Estimates from a network trained on simulations for possibly hypothetical materials:

Sr2YIrO6 in P21/c
functional: ML-r2SCAN meta-GGA
predicted band gap: 0.0 eV

C4H20BrO4As in I41/a
functional: ML-r2SCAN+rVV10
predicted band gap: 5.6 eV

La3Au2Ge in Cmmm
functional: ML-r2SCAN meta-GGA
predicted band gap: 0.0 eV

HfSi5 in P2_1/m
functional: ML-r2SCAN meta-GGA
predicted band gap: 0.0 eV

Zr4InGaC2 in P2
functional: ML-DFT (PBEsol)
predicted band gap: 0.0 eV

Ca2CoCu12Ni in P4/mmm
functional: ML-r2SCAN meta-GGA
predicted band gap: 0.0 eV

Ba6Mg2TlGa in Pc
functional: ML-r2SCAN meta-GGA
predicted band gap: 0.0 eV

La5Hf5Sb5S12O18 in C2/m
functional: ML-r2SCAN+rVV10
predicted band gap: 1.8 eV

Mg2Zr3Cu9 in P-6
functional: ML-r2SCAN meta-GGA
predicted band gap: 0.0 eV

BaCu6In6 in Immm
functional: ML-r2SCAN meta-GGA
predicted band gap: 0.0 eV

SrTiCu2Ga in I-4m2
functional: ML-r2SCAN meta-GGA
predicted band gap: 0.0 eV

TaZnB4 in Immm
functional: ML-r2SCAN meta-GGA
predicted band gap: 0.0 eV

BiN3F2 in C2/m
functional: ML-r2SCAN+rVV10
predicted band gap: 4.2 eV

RbNaHfS3 in C2/c
functional: ML-r2SCAN+rVV10
predicted band gap: 2.6 eV

Ca6Zn2Bi3O13 in C2
functional: ML-r2SCAN+rVV10
predicted band gap: 0.1 eV

Be3CaH7 in Cmcm
functional: ML-r2SCAN meta-GGA
predicted band gap: 0.0 eV

Be3GeP2Te2 in P-4m2
functional: ML-r2SCAN+rVV10
predicted band gap: 0.6 eV

Zr3Ga2 in P4/mbm
functional: ML-r2SCAN meta-GGA
predicted band gap: 0.0 eV

NiHgO3 in P6_3cm
functional: ML-DFT (PBEsol)
predicted band gap: 0.4 eV

CdGa2O2 in P-3m1
functional: ML-r2SCAN meta-GGA
predicted band gap: 0.0 eV

CaCuIn5 in P4/mmm
functional: ML-DFT (PBEsol)
predicted band gap: 0.0 eV

La2MgMnO6 in P-1
functional: ML-r2SCAN+U
predicted band gap: 2.8 eV

CsKBeH4 in Cmcm
functional: ML-r2SCAN meta-GGA
predicted band gap: 4.3 eV

Ta2Ti16C5N7 in R3m
functional: ML-r2SCAN meta-GGA
predicted band gap: 0.0 eV

La2SiGeRh4O12 in P2_1/m
functional: ML-r2SCAN meta-GGA
predicted band gap: 0.9 eV

BaSiGa2 in R-3m
functional: ML-r2SCAN meta-GGA
predicted band gap: 0.0 eV

ZnIn2 in P3m1
functional: ML-r2SCAN+rVV10
predicted band gap: 0.0 eV

InCu4 in P63/mmc
functional: ML-r2SCAN meta-GGA
predicted band gap: 0.0 eV

Ba3SbBO3 in P6_3/mmc
functional: ML-r2SCAN+rVV10
predicted band gap: 2.0 eV

SrNi2SnGe in P4/nmm
functional: ML-r2SCAN meta-GGA
predicted band gap: 0.0 eV

Al2NiZn2 in R-3m
functional: ML-r2SCAN meta-GGA
predicted band gap: 0.0 eV

CaRhPd6 in P63/mmc
functional: ML-r2SCAN meta-GGA
predicted band gap: 0.0 eV